Estimated by a model fitted to DFT

When I4_1md NbP(101) on a Pm-3m NdCd(100) substrate is calculated with ML-estimated r²SCAN+rVV10, the interfacial work of separation is 3.35 J m-2.

When Pnma Ni2Si(001) on P63/mmc BaNiO3(10-10) is calculated with ML-estimated r²SCAN+rVV10 (remark: this method failed a lab check: work of separation), the interfacial work of separation is 1.38 J m-2.

We ran ML-estimated r²SCAN+rVV10 on Pm-3m YPt3(100) on Fd-3m ZnGa2O4(100) (remark: this method failed a lab check: work of separation) and found that its interfacial work of separation is 2.47 J m-2.

When P4/nmm BaHI(001) on a P-4m2 HgCdTe2(100) [zincblende (110)] substrate is calculated with ML-estimated r²SCAN+rVV10, the interfacial work of separation is 0.15 J m-2.

When F-43m ScNiBi(100) on a F-43m DyNiSb(100) substrate is calculated with ML-estimated r²SCAN+rVV10, the interfacial work of separation is 2.85 J m-2.

When Im-3m Nb(110) on a P4/nmm HfSiS(001) substrate is calculated with ML-estimated r²SCAN+rVV10, the interfacial work of separation is 2.28 J m-2.

When Pc Ag2ZnSiO4(010) on a P4_2/mmc PtS(101) substrate is calculated with ML-estimated r²SCAN+rVV10, the interfacial work of separation is 1.31 J m-2.

We ran ML-estimated r²SCAN+rVV10 on P4/nmm CuMnAs(001) on a F-43m BeTe(100) substrate (remark: this method failed a lab check: work of separation) and found that its interfacial work of separation is 1.55 J m-2.

We ran ML-estimated r²SCAN+rVV10 on P6/mmm NdGa2(0001) on a Fm-3m GeTe(100) substrate (remark: this method failed a lab check: work of separation) and found that its interfacial work of separation is 1.9 J m-2.

We ran ML-estimated r²SCAN+rVV10 on Fm-3m Ag(111) on a Pnma Ca2Si(011) substrate (remark: this method failed a lab check: work of separation) and found that its interfacial work of separation is 1.37 J m-2.

When I4/mmm In(001) on a F-43m LiZnN(110) substrate is calculated with ML-estimated r²SCAN+rVV10 (remark: this method failed a lab check: work of separation), the interfacial work of separation is 1.04 J m-2.

When a film of Ta(110) on B-terminated Ta2B(001) is calculated with ML-estimated r²SCAN+rVV10 (remark: this method has passed no lab check, and failed one on pairs that react), the interfacial work of separation is 5.44 J m-2.

We ran ML-estimated r²SCAN+rVV10 on I4/mmm NbPd3(001) on a P4/nmm AgLaOS(001) substrate (remark: this method failed a lab check: work of separation) and found that its interfacial work of separation is 2.59 J m-2.

We ran ML-estimated r²SCAN+rVV10 on a film of Al(001) on ZnGa2O4(001) (remark: this method failed a lab check: a work of adhesion's change between two substrates) and found that its interfacial work of separation is 1.46 J m-2.

When C2/m Ni3Sn4(001) on an I4/mcm Ta2B(001) substrate is calculated with ML-estimated r²SCAN+rVV10, the interfacial work of separation is 3.78 J m-2.

We ran ML-estimated r²SCAN+rVV10 on Pm-3m Ni3Si(111) on F-43m NiMnSb(111) and found that its interfacial work of separation is 3.56 J m-2.

When Pm-3m ScPt(110) on a P4_2/mnm MgTa2O6(101) substrate is calculated with ML-estimated r²SCAN+rVV10 (remark: this method failed a lab check: work of separation), the interfacial work of separation is 1.41 J m-2.

When I-42d CuPN2(100) on a C2/c YNbO4(010) substrate is calculated with ML-estimated r²SCAN+rVV10, the interfacial work of separation is 0.92 J m-2.

When Pm-3m RuAl(100) on an I-42d CuInTe2(001) substrate is calculated with ML-estimated r²SCAN+rVV10 (remark: this method failed a lab check: work of separation), the interfacial work of separation is 2.89 J m-2.

When Fm-3m Co2FeAl(111) on R-3m Bi2Se3(0001) is calculated with ML-estimated r²SCAN+rVV10 (remark: this method failed a lab check: work of separation), the interfacial work of separation is 1.75 J m-2.

When P6_3/mmc AuSn(0001) on a P4_2/mnm GeO2(100) substrate is calculated with ML-estimated r²SCAN+rVV10 (remark: this method failed a lab check: work of separation), the interfacial work of separation is 0.52 J m-2.

When Pnma Pt2Ge3(100) on a Pm-3m ScPt(111) substrate is calculated with ML-estimated r²SCAN+rVV10, the interfacial work of separation is 3.17 J m-2.

We ran ML-estimated r²SCAN+rVV10 on Pm-3m YZn(110) on a Pm-3n Nb3Pt(110) substrate and found that its interfacial work of separation is 3.69 J m-2.

We ran ML-estimated r²SCAN+rVV10 on Fm-3m Cu(111) on a Fm-3m SnTe(110) substrate (remark: this method failed a lab check: work of separation) and found that its interfacial work of separation is 1.41 J m-2.

We ran ML-estimated r²SCAN+rVV10 on I4/mmm TiGa3(112) on a Cmc2_1 Si2N2O(100) substrate (remark: this method failed a lab check: work of separation) and found that its interfacial work of separation is 2.7 J m-2.

When I4/m Zr5Te4(100) on a P2_13 CoSi(110) substrate is calculated with ML-estimated r²SCAN+rVV10, the interfacial work of separation is 1.35 J m-2.

We ran ML-estimated r²SCAN+rVV10 on P63/mmc K3As(0001) on Pmc21 ScAlN2(100) [wurtzite (11-20)] and found that its interfacial work of separation is 0.8 J m-2.

When Pm-3m Cu3Au(111) on a Fm-3m NbC(100) substrate is calculated with ML-estimated r²SCAN+rVV10, the interfacial work of separation is 2.11 J m-2.

We ran ML-estimated r²SCAN+rVV10 on P-3m1 TiTe2(0001) on an I4/mmm TiGa3(101) substrate and found that its interfacial work of separation is 0.91 J m-2.

We ran ML-estimated r²SCAN+rVV10 on P4/mmm TiAl(001) on a P-43m Cu3TaS4(100) substrate (remark: this method failed a lab check: work of separation) and found that its interfacial work of separation is 2.94 J m-2.

We ran ML-estimated r²SCAN+rVV10 on Im-3m Ta(100) on a R-3m SrNiF6(11-20) substrate (remark: this method failed a lab check: work of separation) and found that its interfacial work of separation is 5.59 J m-2.

We ran ML-estimated r²SCAN+rVV10 on P2_12_12 Pd7Se4(100) on a P2_1 HfZrO4(001) [ferroelectric hafnia (100)] substrate (remark: this method failed a lab check: work of separation) and found that its interfacial work of separation is 1.04 J m-2.